Formula, Space group, Theory, Result
YBi2Li2O4Se2, #139, ML-r2SCAN+rVV10, vibrational free energy F_vib at T = 200 K 30.0 meV atom⁻¹
CaFeZnP2, #183, ML-r²SCAN, "relative change in magnetic moment per unit volumetric strain, (dM/M)/(dV/V) 0.62"
Rb4ICl3, Cmmm, ML-r²SCAN, non-SOC r2SCAN band gap 4.71 eV
C20H20CuF6Ag4P, #82, ML-HSE, predicted E_g^SOC 3.71 eV